Properties predicted by machine learning for possibly hypothetical materials (not simulated directly):

| Compound | Functional | Free energy change per solute atom on segregation from the bulk to grain boundaries [eV] |
|---|---|---|
| Sn in the Cu matrix (T = 800 K) | ML-DFT (r2SCAN) | -0.60 |
| Tc in Al at 400 K | ML-DFT (r2SCAN) | -0.29 |
| Zn in Pt at 400 K | ML-DFT (r2SCAN) | -0.01 |
| Br in Ta at 700 K | ML-DFT (r2SCAN) | -1.55 |
| In in the Ag matrix (T = 600 K) | ML-DFT (r2SCAN) | -0.12 |
| Ta in Al at 550 K | ML-DFT (r2SCAN) | -0.32 |
| Sr in the Ni matrix (T = 550 K) | ML-DFT (r2SCAN) | -2.20 |
| Zn in the Ru matrix (T = 550 K) | ML-DFT (r2SCAN) | -0.47 |
| Tl in the Ta matrix (T = 450 K) | ML-DFT (r2SCAN) | -0.55 |
| Be in the Cu matrix (T = 750 K) | ML-DFT (r2SCAN) | -0.40 |
| Cd in Cu at 400 K | ML-DFT (r2SCAN) | -0.52 |
| Cl in the Al matrix (T = 650 K) | ML-DFT (r2SCAN) | -1.41 |